Fe0.7B0.21Ta0.09 glass by ML-r²SCAN (remark: a learned potential made the glass; the modulus is about 15% above a fully relaxed glass's) => Young's modulus (Y) 178 GPa
amorphous Hf0.6Sn0.22W0.18O2.18 by ML-r2SCAN+rVV10 (remark: a learned potential made the glass) => Young's modulus (Y) 111 GPa
amorphous silicon yttrium lanthanum zirconium oxynitride (Si0.63Y0.15La0.12Zr0.1O1.356N0.339) by ML-r2SCAN+rVV10 (remark: a learned potential made the glass) => Young's modulus (Y) 101 GPa
amorphous Se0.68Si0.24Sb0.08 by ML-r2SCAN+rVV10 (remark: a learned potential made the glass) => Young's modulus (Y) 13 GPa
amorphous Zr0.58Te0.42Ox by ML-r2SCAN+rVV10 (remark: a learned potential made the glass) => Young's modulus (Y) 77 GPa
Co0.63Fe0.22B0.11Ta0.04 glass by ML-r²SCAN (remark: a learned potential made the glass; the modulus is about 15% above a fully relaxed glass's) => Young's modulus (Y) 167 GPa
amorphous Si71Al19Ba10 oxynitride with 31% N by ML-r2SCAN+rVV10 (remark: a learned potential made the glass) => Young's modulus (Y) 108 GPa
Fe0.62Si0.2P0.18 glass by ML-r²SCAN (remark: a learned potential made the glass; the modulus is about 15% above a fully relaxed glass's) => Young's modulus (Y) 164 GPa